Surrogate-model predictions

Q: What does ML-predicted r2SCAN+rVV10 give for cubic yttrium dihydride (111)/cubic copper tantalum sulfide (110) (remark: this method failed a lab check: work of separation)?
A: The work per unit area to separate the interface into two free surfaces is 1.02 J/m².

Task: estimate the ML-predicted r2SCAN+rVV10 result for cubic scandium trialuminide (100)/α-NdB₃O₆(10-1) (remark: this method failed a lab check: work of separation).
Answer: work per unit area to separate the interface into two free surfaces 0.9 J/m²

Task: estimate the ML-predicted r2SCAN+rVV10 result for aluminum(111) on top of Nb-terminated Nb₂AlC(0001) (211 MAX structure) (remark: this method has passed no lab check, and failed one on pairs that react).
Answer: reversible work per unit area to separate the interface into two free surfaces 3.96 J/m²

Task: estimate the ML-predicted r2SCAN+rVV10 result for hexagonal niobium diselenide (0001)/hexagonal tantalum diboride (10-11).
Answer: work per unit area to separate the interface into two free surfaces 0.93 J/m²

Q: What does ML-predicted r2SCAN+rVV10 give for I4/mmm Dy2O2Te(101) on P42/mnm TiO2(110)?
A: The work per unit area to separate the interface into two free surfaces is 1.26 J/m².

Task: estimate the ML-predicted r2SCAN+rVV10 result for Fm-3m Ag(100) on Pnma CaZrO3(010) (remark: this method failed a lab check: work of separation).
Answer: work per unit area to separate the interface into two free surfaces 1.01 J/m²

Task: estimate the ML-predicted r2SCAN+rVV10 result for Ir(001) on Mo5Si3(101) (W5Si3 structure) (remark: this method has passed no lab check, and failed one on pairs that react).
Answer: reversible work per unit area to separate the interface into two free surfaces 5.45 J/m²

Q: What does ML-predicted r2SCAN+rVV10 give for CsCl-type SmRh(100)/cubic ytterbium(100)?
A: The work per unit area to separate the interface into two free surfaces is 2.79 J/m².